Estimates for ideal, clean interfaces

We ran ML-estimated r2SCAN+rVV10 on Fd-3m PrPt2(100) grown on P4/nmm LaOF(001) (remark: this method failed a lab check: work of separation) and found that its work of separation per unit area is 1.29 J/m2. We ran ML-estimated r2SCAN+rVV10 on C2/m Pt3Si(10-1) grown on Pnma Sb2Se3(101) (remark: this method failed a lab check: work of separation) and found that its work of separation per unit area is 1.11 J/m2. We ran ML-estimated r2SCAN+rVV10 on Pm-3m ZrIr3(100) grown on Fm-3m AgBr(110) (remark: this method failed a lab check: work of separation) and found that its work of separation per unit area is 1.92 J/m2. When I41/amd MoB(001) on Fm-3m Li2Se(111) is calculated with ML-estimated r2SCAN+rVV10 (remark: this method failed a lab check: work of separation), the work of separation per unit area is 0.63 J/m2. When Pm-3m TlBr(100) grown on P-4m2 Si3Ge(210) [diamond structure (310)] is calculated with ML-estimated r2SCAN+rVV10, the work of separation per unit area is 0.6 J/m2. We ran ML-estimated r2SCAN+rVV10 on R-3m Bi4Se3(0001) grown on I4/mmm SrGa4(101) and found that its work of separation per unit area is 0.84 J/m2. We ran ML-estimated r2SCAN+rVV10 on P6/mmm YCu5(11-21) on Fm-3m Mg2Sn(111) (remark: this method failed a lab check: work of separation) and found that its work of separation per unit area is 1.74 J/m2. We ran ML-estimated r2SCAN+rVV10 on P4/nmm BiOI(001) on I4/mmm K2HgO2(001) and found that its work of separation per unit area is 0.24 J/m2.